Estimated by a model fitted to DFT

tetragonal ZnGeP2(100) on top of B1 KF(100) was studied in ML-estimated r²SCAN+rVV10, where its work of separation equals 0.23 J/m².
Sr(111)/BaO-terminated BaZrO3(001) was studied in ML-estimated r²SCAN+rVV10 (remark: this method failed a lab check: a work of adhesion's change between two substrates), where its work of separation equals 0.64 J/m².
Within ML-estimated r²SCAN+rVV10, Pm-3m TiRe(100) on P63/mmc Pm(0001) is found to have a work of separation of 3.69 J/m².
trigonal SiTe2(0001) on top of CrB-type TaB(111) was studied in ML-estimated r²SCAN+rVV10, where its work of separation equals 1.79 J/m².